## glassy Sn0.49Ga0.31W0.2O2.04
ML-r2SCAN+rVV10 results
remark: a learned potential made the glass
material density: 6.23 g/cm3

## amorphous P68Mo16Cu16
ML-DFT (r2SCAN) results
remark: a learned potential made the glass
material density: 5.01 g/cm3

## glassy Ga0.42Te0.33Se0.25
ML-r2SCAN+rVV10 results
remark: a learned potential made the glass
material density: 5.13 g/cm3

## glassy Si0.62Cr0.21Nb0.17
ML-DFT (r2SCAN) results
remark: a learned potential made the glass
material density: 5.35 g/cm3

## glassy Sn0.74Ga0.16In0.1Ox
ML-r2SCAN+rVV10 results
remark: a learned potential made the glass
material density: 6.47 g/cm3

## glassy silicon boron oxynitride (B/(Si+B) = 0.04, N/(N+O) = 0.2)
ML-r2SCAN+rVV10 results
remark: a learned potential made the glass
material density: 2.37 g/cm3

## amorphous La81Zr19 oxide
ML-r2SCAN+rVV10 results
remark: a learned potential made the glass
material density: 6.10 g/cm3

## amorphous Ge18S57Te25
ML-r2SCAN+rVV10 results
remark: a learned potential made the glass
material density: 3.52 g/cm3

## glassy S0.61Te0.21As0.18
ML-r2SCAN+rVV10 results
remark: a learned potential made the glass
material density: 3.50 g/cm3

## amorphous Sn46Al35In19 oxide
ML-r2SCAN+rVV10 results
remark: a learned potential made the glass
material density: 5.72 g/cm3

## glassy Sn0.5In0.26W0.15Al0.09O1.98
ML-r2SCAN+rVV10 results
remark: a learned potential made the glass
material density: 6.51 g/cm3

## glassy tungsten germanium oxynitride (Ge/(W+Ge) = 0.12, N/(N+O) = 0.88)
ML-r2SCAN+rVV10 results
remark: a learned potential made the glass
material density: 9.00 g/cm3

## glassy Zn0.52Ge0.26In0.22O1.37
ML-r2SCAN+rVV10 results
remark: a learned potential made the glass
material density: 5.57 g/cm3

## amorphous Hf58Nb42 oxynitride with 50% N
ML-r2SCAN+rVV10 results
remark: a learned potential made the glass
material density: 8.02 g/cm3

## non-crystalline Fe0.57B0.24Nb0.1P0.09
ML-DFT (r2SCAN) results
remark: a learned potential made the glass
material density: 7.11 g/cm3

## glassy Al0.53B0.25Si0.22O1.61
ML-r2SCAN+rVV10 results
remark: a learned potential made the glass
material density: 2.58 g/cm3

## glassy silicon boron barium oxynitride (B/(Si+B+Ba) = 0.36, Ba/(Si+B+Ba) = 0.26, N/(N+O) = 0.06)
ML-r2SCAN+rVV10 results
remark: a learned potential made the glass
material density: 3.38 g/cm3

## amorphous In69Hf18Ga13 oxide
ML-r2SCAN+rVV10 results
remark: a learned potential made the glass
material density: 7.19 g/cm3

## amorphous Mn60W19Cu21
ML-DFT (r2SCAN) results
remark: a learned potential made the glass
material density: 9.82 g/cm3

## glassy Se0.87Mg0.13
ML-r2SCAN+rVV10 results
remark: a learned potential made the glass
material density: 4.13 g/cm3

## glassy Sn0.82W0.07Ga0.06In0.05O2.02
ML-r2SCAN+rVV10 results
remark: a learned potential made the glass
material density: 6.55 g/cm3

## amorphous Si55S19Se26
ML-r2SCAN+rVV10 results
remark: a learned potential made the glass
material density: 2.76 g/cm3

## glassy Zn0.87Ba0.13Ox
ML-r2SCAN+rVV10 results
remark: a learned potential made the glass
material density: 5.55 g/cm3

## glassy aluminum hafnium silicon oxynitride (Hf/(Al+Hf+Si) = 0.25, Si/(Al+Hf+Si) = 0.12, N/(N+O) = 0.3)
ML-r2SCAN+rVV10 results
remark: a learned potential made the glass
material density: 5.13 g/cm3